Machine-learning estimates, not calculations

| Formula | Theory | Remark | Work of separation [J/m2] |
|---|---|---|---|
| C40 NbGe₂ (101̄0) deposited on tetragonal Ca₄Sb₂O (001) | estimated r2SCAN+rVV10 | this method failed a lab check: work of separation | 1.15 |